## CdCO3 in R-3c, Ga on Cd's site
ML-r2SCAN with HSE06 band edges results
remark: further charges may be stable
(-1/0) acceptor level above the valence band: 4.2 eV

## face-centered cubic Ru, isolated Hf impurity
ML-r²SCAN results
E_sol relative to the pure solute element: -1.0 eV

## La0.5Y0.5ScO3/SrZr0.5Sn0.5O3 on PbZr0.5Sn0.5O3(001)
an ML model of a dielectric-dependent hybrid with spin–orbit coupling results
remark: this method failed a lab check
band offset VBM(La₀.₅Y₀.₅ScO₃) − VBM(SrZr₀.₅Sn₀.₅O₃): 0.7 eV

## film of Nb₄O₅(100) on rhombohedral LaAlO₃(10-14)
ML-r2SCAN+rVV10 with HSE06 band edges results
remark: this method failed a lab check
electron Schottky barrier: 1.4 eV

## tetragonal ScNi₂RuB in No. 123
ML-r²SCAN results
estimated energy band gap: 0.0 eV

## tetragonal SnCu₂P₂ in No. 139
ML-r²SCAN results
ρ(300 K): 19 μΩ·cm

## monolayer GaSe on Cr(110)
ML-r2SCAN+rVV10 with HSE06 band edges results
remark: this method failed a lab check
electron Schottky barrier: 0.9 eV

## orthorhombic WMoS₄ in No. 35, W-site Ta
ML-HSE06 results
remark: further charges may be stable
(0/+1) donor level above the valence band: 0.0 eV

## C10H8N8Pt in C2/c
ML-r2SCAN+rVV10 results
valence-band hole effective mass: 6 mₑ

## monoclinic MgAl₄S₈ in No. 8
ML-r²SCAN results
bulk modulus: 49 GPa

## tetragonal CsAgHgGeS₄ in No. 82
ML-DD-RSH-CAM with spin-orbit coupling results
estimated energy band gap: 2.5 eV

## HfTiRu4Ge2 in R-3m, Bi on Ge's site, in the growth that favours it most
ML-r2SCAN with HSE06 band edges results
remark: further charges may be stable
midgap formation energy: 1.4 eV